# Neural-network predictions for known or invented materials

ML-r2SCAN+U gives MnV3O8 (Cm, #8) a vibrational free energy (200 K) of 63.1 meV/atom. ML-r2SCAN+rVV10 gives a-Hf0.64Zr0.24Sr0.12O1.88 (remark: a learned potential made the glass) a mean bond length of 2.179 Å.